crystal, symmetry, case, theory, remark, result
junction between LaLuO3 and K0.5Ag0.5Ta0.25Sb0.75O3 (substrate: SrTiO3(001)), -, -, an ML model of a dielectric-dependent hybrid with spin–orbit coupling, this method failed a lab check, hole barrier from the first layer into the second 0.48 eV
amorphous Sb–Te (23 at.% Sb and 77 at.% Te), -, -, ML-HSE06, a learned potential made the glass, estimated gap without tail states 1.06 eV
Nb, Im-3m, dilute Ge solute, ML-r2SCAN, -, heat of solution from its element -1.02 eV
"amorphous Co–Ni–Ta (62 at.% Co, 22 at.% Ni and 16 at.% Ta)", -, -, ML-r2SCAN, a learned potential made the glass, formation energy 0.04 eV/atom